Surrogate-model predictions for known or invented materials:

ML-r2SCAN meta-GGA run on calcium yttrium zinc germanide (Ca2YZn4Ge4) [Immm] finished: formation energy = -0.53 eV atom⁻¹
ML-r2SCAN meta-GGA run on non-crystalline In0.48Sn0.39Ga0.13O1.695 (remark: a learned potential made the glass) finished: DC dielectric constant = 15.1
ML-r2SCAN meta-GGA run on yttrium nickel hafnium nitride (Y3NiHfN5) [R3m], (01-12) surface plane, from the bulk band edges finished: ionisation energy = 3.39 eV
an ML model of a dielectric-dependent hybrid with spin–orbit coupling run on β-AlGaO3/β-Al0.75In0.25GaO3 on β-Al0.75Ga1.25O3(−201) (remark: this method failed a lab check) finished: barrier height for holes going from the first layer to the second layer = -0.31 eV
ML-r²SCAN with HSE06's shift run on non-crystalline Hf0.68Y0.19Al0.13O1.12N0.48 (remark: a learned potential made the glass; this method failed a lab check) finished: predicted optical band gap (Tauc) = 3.74 eV
ML-r2SCAN meta-GGA run on non-crystalline Y0.63Si0.3Ca0.07O0.47N0.76 (remark: a learned potential made the glass) finished: DC dielectric constant = 17.9
ML-HSE06 hybrid DFT run on K3WOS3Cl [Pca2_1] finished: predicted band gap = 3.39 eV
ML-r²SCAN+rVV10 run on amorphous P80Si11B9 oxynitride with 26% N (remark: a learned potential made the glass) finished: Young modulus = 80 GPa
ML-r²SCAN+rVV10 run on RbTl3Ag2H2Cl12 [C2/c] finished: conduction-band effective mass = 5.7 mₑ
ML-r2SCAN meta-GGA run on Ba2Ge2O5(OH)2·H2O [Fdd2] finished: formation energy = -1.97 eV atom⁻¹
ML-r²SCAN+rVV10 run on bilayer of Na2MoS4 (remark: this method failed a lab check) finished: ideal work of separation = 0.227 J m⁻²
ML-r2SCAN meta-GGA run on GeB31CN31 [R3m] finished: αV/3 at 300 K = 2.1 ppm/K